Surrogate-model predictions

With ML-predicted r²SCAN+rVV10, we obtain for the delafossite PtCoO2 (0001)/palmierite-type Sr3V2O8 (01-12) interface (remark: this method failed a lab check: work of separation) a work of separation of 1.68 J/m².
Calculations on the hexagonal SrPd5 (0001)/Heusler Co2MnGe (111) interface with ML-predicted r²SCAN+rVV10 yield a work of separation of 4.01 J/m².